Estimates, from a fitted model

# ML-estimated elastic stiffness constant C12 [GPa]; ML-estimated compression modulus [GPa]; ML-estimated atomic volume [Å³/atom]; ML-estimated Debye temperature [K]; ML-estimated thermal conductivity [W/(m K)]
Nb0.3Sc0.7 is 60 74 22 303 10.4
Cu2O0.92N0.08 is 105 111 13.0 180 4.23
PtMo3O7 is 156 212 11.4 416 10.1
chromium diarsenide (No. 129) is 51 122 16.0 434 6.9
rubidium silver bismuth chloride is 20.9 26.8 30 164 0.433
Ti0.7Ru0.3B1.97 is 115 244 8.6 928 38.6
MgO9Pb3Ta2 is 80 111 13.4 327 1.46